Machine-learning estimates, not calculations

compound & theory & remark & W_sep [J/m²] \\
\hline
Pm-3m TiRu(100) on Pmc21 ScAlN2(010) [wurtzite (10-10)] & ML-r²SCAN+rVV10 & this method failed a lab check: work of separation & 2.48 \\
TaNi2(112)/AgInTe2(001) stack & ML-r²SCAN+rVV10 & this method failed a lab check: work of separation & 2.91 \\
hexagonal NbN(10-10)/Ca3WO6(001) stack & ML-r²SCAN+rVV10 & this method failed a lab check: work of separation & 1.8 \\
Ir(111)/Ta2C(01−11) & ML-r²SCAN+rVV10 & this method has passed no lab check, and failed one on pairs that react & 5.01 \\
Ni3Sn4(001)/ScGe(001) stack & ML-r²SCAN+rVV10 & - & 1.91 \\
BP(111)A/cubic C(111) stack & ML-r²SCAN+rVV10 & - & 5.2 \\
Ba3In2O6(001)/K2MgH4(001) stack & ML-r²SCAN+rVV10 & - & 0.71 \\
Al(100)/LaScO3(100) stack & ML-r²SCAN+rVV10 & this method failed a lab check: work of separation & 1.28 \\
P4/mmm MnIr(101) on Fd-3m LaRh2(110) & ML-r²SCAN+rVV10 & - & 3.54 \\
Sr2Nb5O9(001)/Co2MnSi(110) stack & ML-r²SCAN+rVV10 & - & 1.73 \\
TaB2(0001)/Pd7Se4(110) stack & ML-r²SCAN+rVV10 & - & 3.91 \\
LaSb(100)/BaNb4O6(001) stack & ML-r²SCAN+rVV10 & - & 0.93 \\
P-6m2 MoP(10-11) on P4/mbm V3B2(100) & ML-r²SCAN+rVV10 & - & 4.52 \\
P6/mmm ZrB2(10-11) on Fm-3m PtSn2(110) & ML-r²SCAN+rVV10 & - & 2.24 \\
TiGa3(101)/K(110) stack & ML-r²SCAN+rVV10 & - & 1.12 \\
Na(111)/cubic TaN(100) stack & ML-r²SCAN+rVV10 & - & 0.64 \\
PrB6(111)/Sb2Te3(0001) stack & ML-r²SCAN+rVV10 & this method failed a lab check: work of separation & 0.41 \\
BaNiO3(11-20)/BeF2(10-10) stack & ML-r²SCAN+rVV10 & - & 1.46 \\
GaGeTe(0001)/CaAgAs(0001) stack & ML-r²SCAN+rVV10 & - & 0.43 \\
cubic La(111)/ZrSiO4(100) stack & ML-r²SCAN+rVV10 & this method failed a lab check: work of separation & 1.65 \\
Cmcm TaB(001) on Fm-3m Rh(111) & ML-r²SCAN+rVV10 & - & 5.25 \\
YIr2(111)/TaRu(110) stack & ML-r²SCAN+rVV10 & - & 4.19 \\
Fm-3m LaTe(100) on C2/m Ni3Sn4(001) & ML-r²SCAN+rVV10 & - & 1.39 \\
AuSn4(010)/TiAl(001) stack & ML-r²SCAN+rVV10 & - & 3.57 \\
Re(0001)/Al-terminated V2AlC(0001) & ML-r²SCAN+rVV10 & this method has passed no lab check, and failed one on pairs that react & 4.32 \\
Pt(111)/MoSi2(101) & ML-r²SCAN+rVV10 & this method has passed no lab check, and failed one on pairs that react & 4.53 \\
PbS(100)/GaSb(100) stack & ML-r²SCAN+rVV10 & - & 0.72 \\
Ti2C(100)/YF3(010) stack & ML-r²SCAN+rVV10 & this method failed a lab check: work of separation & 0.82 \\
P63/mmc Sm(0001) on Fdd2 Sr3As4(010) & ML-r²SCAN+rVV10 & this method failed a lab check: work of separation & 1.53 \\
Fm-3m Ag(111) on P6222 NbGe2(0001) & ML-r²SCAN+rVV10 & - & 2.22 \\
Cr3C2(001)/ZnAs2(100) stack & ML-r²SCAN+rVV10 & this method failed a lab check: work of separation & 2.13 \\
TbMg(100)/Rh2O3(100) stack & ML-r²SCAN+rVV10 & this method failed a lab check: work of separation & 5.24 \\